Rough figures, taken from calculations and perturbed at random.

System: the Au(Rh) alloy at 550 K; functional: approximate r2SCAN meta-GGA; segregation energy at the deepest site: about 0.0 eV.
As for W in Ir at 600 K, the segregation energy at the deepest site with approximate r2SCAN meta-GGA comes out at about -0.6 eV.
Checked the approximate r2SCAN meta-GGA segregation energy at the deepest site for Cd solute in hcp Co at 400 K and got about -0.38 eV.
For reference, the approximate r2SCAN meta-GGA segregation energy at the deepest site for the Ru(As) alloy at 550 K is -1.12 eV.
For vanadium in Rh at 800 K, the approximate r2SCAN meta-GGA segregation energy at the deepest site is -0.3 eV.
Modelling the Mo(Cu) alloy at 400 K with approximate r2SCAN meta-GGA, one finds that the segregation energy at the deepest site is about -1.3 eV.
With exchange and correlation described by approximate r2SCAN meta-GGA, the segregation energy at the deepest site for the Al(W) alloy at 500 K is -0.33 eV.
For the Ti(Ta) alloy at 850 K, we find the approximate r2SCAN meta-GGA segregation energy at the deepest site to be about -0.3 eV.
Method: approximate r2SCAN meta-GGA; property: segregation energy at the deepest site; structure: the Ni(B) alloy at 500 K; value: -1.84 eV.
The approximate r2SCAN meta-GGA number for the segregation energy at the deepest site of In solute in hcp Co at 600 K is about -0.44 eV.
If you need the segregation energy at the deepest site for the Ir(P) alloy at 800 K, approximate r2SCAN meta-GGA gives about -2.33 eV.
For the segregation energy at the deepest site for Al in Ag at 450 K, the approximate r2SCAN meta-GGA value is 0.00 eV.
Modelling the Ru(N) alloy at 400 K with approximate r2SCAN meta-GGA, one finds that the segregation energy at the deepest site is -2.1 eV.
Estimated segregation energy at the deepest site for the Pt(Ir) alloy at 450 K (approximate r2SCAN meta-GGA): 0.04 eV.
